Values estimated by a neural network for known or invented materials (not simulated directly).

According to ML-DFT-r2SCAN, amorphous Ta53N47 (remark: a learned potential made the glass) has a volumetric mass density of 13.48 g/cm^3.
According to ML-r²SCAN+rVV10, amorphous antimony-selenium-sulfur (13 at.% Sb, 80 at.% Se and 7 at.% S) (remark: a learned potential made the glass) has a volumetric mass density of 4.42 g/cm^3.
At the ML-DFT-r2SCAN level, titanium-zirconium-tungsten metallic glass (56 at.% Ti, 38 at.% Zr and 6 at.% W) (remark: a learned potential made the glass) shows a volumetric mass density of 6.19 g/cm^3.
At the ML-r²SCAN+rVV10 level, amorphous Lu/Si-doped Ta2O5 (12 cation % Lu and 8 cation % Si) (remark: a learned potential made the glass) shows a volumetric mass density of 7.31 g/cm^3.
According to ML-r²SCAN+rVV10, amorphous hafnium-antimony-tellurium-selenium (53 at.% Hf, 7 at.% Sb, 22 at.% Te and 18 at.% Se) (remark: a learned potential made the glass) has a volumetric mass density of 10.27 g/cm^3.
At the ML-r²SCAN+rVV10 level, amorphous Al51Si31B18 oxynitride with 21% N (remark: a learned potential made the glass) shows a volumetric mass density of 2.74 g/cm^3.
According to ML-r²SCAN+rVV10, amorphous Ni73Al27 oxide (remark: a learned potential made the glass) has a volumetric mass density of 4.82 g/cm^3.
At the ML-r²SCAN+rVV10 level, amorphous Zr-doped WO3 (23 cation % Zr) (remark: a learned potential made the glass) shows a volumetric mass density of 5.36 g/cm^3.